Rough figures, taken from calculations and perturbed at random.

We consider the Al_Si-Ge_Si associate in beta-N₄Si₃ (P6₃/m) (remark: Al_Si–Ge_Si(-3) has rearranged away from the named sites; some electrons of Al_Si–Ge_Si(-3) may be the host's own), for which the approximate HSE06 (-1/-3) level relative to the valence band maximum is 4.85 eV.
For a system consisting of As on Si's site next to interstitial H in α-quartz SiO2 (P3221), the approximate r2SCAN (0/-2) level relative to the valence band maximum is 6.04 eV.
For the Sc_Al-V_Al associate in AlN (remark: Sc_Al–v_Al can rearrange into a lower defect), the (0/-1) level relative to the valence band maximum expected from approximate r2SCAN is 1.30 eV.
In this work, the (+2/+1) level relative to the valence band maximum for the Cl_S-F_S associate in molybdenite (MoS₂) (P6₃/mmc) (remark: Cl_S–F_S(+2) has its parts in two layers) at the approximate r2SCAN level is about 0.06 eV.
With the approximate HSE06 functional, the (+1/0) level relative to the valence band maximum for the O_N-V_Si associate in beta-N₄Si₃ (remark: the host may rearrange around O_N–v_Si(+1); the host may rearrange around O_N–v_Si(0); O_N–v_Si can rearrange into a lower defect) works out to about 0.2 eV.
The approximate PBE0 result for the (-2/-3) level relative to the valence band maximum of the Ge_Y-N_O associate in cubic O₃Y₂ (Ia3̄) (remark: some electrons of Ge_Y–N_O(-3) may be the host's own) is 5.79 eV.
Checked the approximate r2SCAN (-1/-2) level relative to the valence band maximum for the Ti_Si-V_N associate in beta-N₄Si₃ and got about 3.02 eV.
For reference, the approximate r2SCAN (0/-1) level relative to the valence band maximum for N on C's site next to Sn on C's site in C (Fd-3m) is 3.15 eV.
If you need the (0/-1) level relative to the valence band maximum for the C_S-Re_W associate in 2H-S₂W, approximate r2SCAN gives 0.8 eV.
Next is the Hᵢ-Nᵢ associate in monoclinic HfO₂ (remark: H_i–N_i can rearrange into a lower defect), where approximate PBE0 puts the (+3/+2) level relative to the valence band maximum at about 2.5 eV.
If approximate PBE0 is used for the F_O-F_O associate in wurtzite BeO (P6₃mc), the resulting (+2/0) level relative to the valence band maximum is about 6.83 eV.
Going by approximate r2SCAN, the (+2/0) level relative to the valence band maximum for the F_O-F_O associate in zircon-type HfO₄Si (remark: F_O–F_O(0) has rearranged away from the named sites; the host may rearrange around F_O–F_O(0)) should be 3.78 eV.
Next is F on O's site next to a vacancy of Mg in MgO (Fm-3m), where approximate PBE0 puts the (+1/0) level relative to the valence band maximum at 0.38 eV.
The (+1/-1) level relative to the valence band maximum that approximate PBE0 assigns to Hf on Ge's site next to interstitial H in α-quartz GeO2 (P3121) (remark: the host may rearrange around Hf_Ge–H_i(-1)) is about 5.09 eV.
Our approximate HSE06 estimate of the (+2/+1) level relative to the valence band maximum for the F_O-V_Sn associate in rutile O₂Sn (remark: F_O–v_Sn(+2) can rearrange into a lower defect; the host may rearrange around F_O–v_Sn(+2); a lower state of F_O–v_Sn(+2) may be missing; the host may rearrange around F_O–v_Sn(+1); F_O–v_Sn can rearrange into a lower defect) is about 1.16 eV.
When the Fe_Ga-Mg_Ga associate in beta-Ga₂O₃ (C2/m) is treated with approximate PBE0, the (+1/0) level relative to the valence band maximum is about 1.35 eV.
What does approximate HSE06 give for the (+2/0) level relative to the valence band maximum of the Be_B-V_N associate in h-BN? 0.35 eV.
The approximate r2SCAN prediction for the (+1/0) level relative to the valence band maximum of N on P's site next to interstitial H in zinc-blende GaP (F-43m) is about 1.5 eV.
